Estimates for ideal, clean interfaces

I41/amd Mo2N(100) on I4/mmm OsAl2(101); ML-estimated r2SCAN+rVV10 (remark: this method failed a lab check: work of separation); work of separation: 3.14 J/m²
CuZn(110) on a delafossite-structured PtCoO$_{2}$(01$\bar{1}$2) substrate; ML-estimated r2SCAN+rVV10 (remark: this method has passed no lab check, and failed one on pairs that react); work of separation: 2.33 J/m²
Lu(0001)/Y$_{2}$BiO$_{2}$(101); ML-estimated r2SCAN+rVV10; work of separation: 2.33 J/m²
cubic ZnS(100)/Si$_{3}$Ge(112) [diamond structure (110)]; ML-estimated r2SCAN+rVV10; work of separation: 1.68 J/m²